{"formula": "orthorhombic Ga2CoLa6", "sg": "Amm2", "xc": "ML-DFT (r2SCAN)", "resistivity times mean free path [×10⁻¹⁶ Ω m²]": 32.2}
{"formula": "orthorhombic ZnSb(010) deposited on tetragonal Ba2SnO4(001)", "xc": "ML-r²SCAN+rVV10", "shortest distance across [Å]": 1.91}